Estimates from a network trained on simulations for materials that may not exist (not first-principles results)

We ran ML-r2SCAN+rVV10 on non-crystalline Ge0.31Si0.29Te0.25Se0.15 (remark: a learned potential made the glass) and found that its Young's modulus is 40.7 GPa.
We ran ML-r²SCAN on AlSb3 in No. 166 and found that its electron-phonon resistivity at 300 K is 48 μΩ·cm.
We ran ML-r²SCAN on a-SiO2/(Pm,In)Ox/a-HfO2 (Pm:In = 75:25 in the interlayer) (remark: a learned potential made the glass; this method failed a lab check; the HfO2 is largely crystalline) and found that its threshold voltage shift is -0.462 V.
When Sc2CdGe2 (100) in No. 127 is calculated with ML-r²SCAN, the E_vac − EF is 4.11 eV.
When the interface between Cd(0001) and MgSiN2(100) (β-NaFeO2 type) is calculated with ML-r2SCAN+rVV10 (remark: this method failed a lab check), the work of separation is 1.15 J m⁻².
We ran an ML model of a dielectric-dependent hybrid+SOC on β-Al0.25In0.5Ga1.25O3/β-Al1.5In0.25Ga0.25O3 on β-In0.25Ga1.75O3(010) (remark: this method failed a lab check) and found that its band offset VBM(β-Al0.25In0.5Ga1.25O3) − VBM(β-Al1.5In0.25Ga0.25O3) is 0.30 eV.
We ran ML-HSE06 on Bi5YS6 in No. 127 and found that its estimated VBM–CBM gap is 0.00 eV.
When Ba3VInBiO9 (11-1) in No. 12 is calculated with ML-r²SCAN, the E_vac − E_VBM is 4.23 eV.
We ran ML-r²SCAN on BaRh2Ga2 in No. 70 and found that its plasma frequency is 1.20 eV.
We ran ML-r2SCAN+rVV10 with HSE06 band edges on the NiTe2(0001)/Dy2O3(110) interface (remark: this method failed a lab check; 4f levels left out) and found that its barrier height ΦBn is 3.33 eV.
We ran ML-HSE06 on Ag2Mn3S6 in C2/m and found that its estimated VBM–CBM gap is 0.00 eV.
We ran ML-r²SCAN on Rb3BaHP2O8 (001) in No. 12 and found that its E_vac − E_VBM is 4.58 eV.
When the amorphous Al2O3–largely disordered Re3Y interface, interfacial oxygen 4.5 nm⁻² is calculated with ML-r²SCAN (remark: a learned potential made the glass), the unrelaxed W_sep is 3.17 J m⁻².
We ran ML-r2SCAN+rVV10 on non-crystalline lanthanum aluminum oxynitride (La0.65Al0.35O0.814N0.458) (remark: a learned potential made the glass) and found that its energy of formation ΔEf is -2.73 eV/atom.
We ran an ML model of a dielectric-dependent hybrid+SOC on the interface of BiAl0.25Sc0.75O3 with BaSnO3, pseudomorphic on LaScO3(001) (remark: this method failed a lab check) and found that its band offset VBM(BiAl0.25Sc0.75O3) − VBM(BaSnO3) is 1.35 eV.
We ran ML-PBEsol on MnMoInC in No. 62 and found that its shear modulus is 84 GPa.
When CuAsTe in No. 62 is calculated with ML-r2SCAN, from the Fermi surface, the mean plasma energy ħω_p is 1.56 eV.
We ran ML-r2SCAN+rVV10 with HSE06 band edges on ZrS3(001) covered by Mg2Ge(111), coincidence cell 2 and found that its band offset VBM(Mg2Ge) − VBM(ZrS3) is 1.54 eV.
When ZrHfPd4 (001) in No. 63 is calculated with ML-RPBE, the E_ads(H) from RPBE is -0.39 eV.
When BiGa0.75Sc0.25O3/AgNbO3 on SrHf0.5Ti0.5O3(001) is calculated with an ML model of a dielectric-dependent hybrid+SOC (remark: this method failed a lab check), the band offset CBM(AgNbO3) − CBM(BiGa0.75Sc0.25O3) is -0.99 eV.
When CrSi2(10-10) covered by MgAl2O4(110) is calculated with ML-r2SCAN+rVV10 with HSE06 band edges, the band offset VBM(MgAl2O4) − VBM(CrSi2) is -4.32 eV.
When Gd2TlZnInCl14 in No. 5 is calculated with ML-r2SCAN+rVV10, the electron effective mass is 1.25 m0.
When Pb(110)/1L-SnSe is calculated with ML-r2SCAN+rVV10, the unrelaxed work of adhesion is 0.53 J m⁻².
When monolayer ZrSe3 on Rh(100) is calculated with ML-r2SCAN+rVV10, the unrelaxed work of adhesion is 2.52 J m⁻².